A fitted model's guesses for known or invented materials:

- monoclinic GeTeS [P21/c]: ML-r²SCAN+rVV10 and r²SCAN hole Frohlich coupling 0.61
- triclinic Nb3KSeSO12 [P-1]: ML-r²SCAN hole Frohlich coupling 7.4
- DyBiO3 [R3m]: ML-r²SCAN hole Frohlich coupling 3.9
- RaCaTi2O6 [Amm2]: ML-r²SCAN hole Frohlich coupling 3.2
- Ba4SrTb4B6O20 [Pc]: ML-r²SCAN hole Frohlich coupling 9.6
- tetragonal Ac2MgTe4 [I-4]: ML-r²SCAN+rVV10 and r²SCAN hole Frohlich coupling 1.48
- orthorhombic SmO2H2Cl [Pnma]: ML-r²SCAN hole Frohlich coupling 4.7
- monoclinic Pb3YF9 [P21/c]: ML-r²SCAN+rVV10 and r²SCAN hole Frohlich coupling 10.4
- ZnSb2H4F16 [P-1]: ML-r²SCAN+rVV10 and r²SCAN hole Frohlich coupling 18.0
- BaRh2O4 [Pnma]: ML-r²SCAN hole Frohlich coupling 2.09
- orthorhombic Ta2CdCaO7 [Immm]: ML-r²SCAN hole Frohlich coupling 4.5
- hexagonal CaZnBO3F [P-6]: ML-r²SCAN hole Frohlich coupling 7.5